MgMnO8S2 (#148), (3-1-24) face, from the bulk band edges | ML-hybrid DFT (HSE06) | ionization potential (IP): 8.71 eV
Cu2FeO12P3Sr (#74) | ML-hybrid DFT (HSE06) | predicted band gap E_g: 3.29 eV
GeSi (#216), (210) face | ML-RPBE | γ_surf: 1.10 J/m2
Al2As3In (#44) | ML-HSE06 with spin-orbit coupling where it matters, averaged at 300 K, over all directions | HSE06 mean hole effective mass m_h*: 0.44 m_e